According to ML-r2SCAN with hybrid band edges, amorphous La0.6Ni0.4O1.3 on Ge (remark: a learned potential made the glass; this method failed a lab check) has a conduction-band edge of La0.6Ni0.4O1.3 above that of Ge of 2.35 eV. At the ML-r2SCAN level, amorphous Si63Ir37 oxynitride with 12% N (remark: a learned potential made the glass) shows a static dielectric constant of 6.95. At the ML-r2SCAN+U level, Be4NiO5 in Pca2_1, no. 29 shows an estimated E_gap of 2.68 eV. At the ML-r2SCAN+rVV10 level, amorphous W0.79Ge0.21O2.79 (remark: a learned potential made the glass) shows a mass density of 5.09 g/cm3. According to ML-r2SCAN with hybrid band edges, a-B0.6Nb0.4O1.9 deposited on GaN (remark: a learned potential made the glass; this method failed a lab check) has a conduction-band edge of B0.6Nb0.4O1.9 above that of GaN of 1.36 eV. At the ML-r2SCAN+rVV10 level, BaSrZnAl (100) in P2_12_12_1, no. 19 shows an E_surf of 0.59 J m⁻². According to ML-r2SCAN with HSE06's shift, amorphous Sb56Se15Te29 (remark: a learned potential made the glass; this method failed a lab check) has an estimated Tauc gap of 0.46 eV. According to ML-r2SCAN, Cu in dilute solid solution in zinc in P6_3/mmc, no. 194 has a solution energy referenced to the solute's elemental chemical potential of 0.15 eV.